Sr₅ZnCo₂Ag₄O₁₂F₉ in Pna2₁, No. 33 | ML-HSE06 | optical permittivity ε_opt 3.73
ScZr₂N₃Br₂ in R3m, No. 160 | ML-r2SCAN+rVV10 | E_f -1.97 eV/atom